HfZr4C4N, ML-estimated elastic modulus: 421 GPa (RT)
In KV4Sb12, ML-estimated tensile modulus is 71 GPa.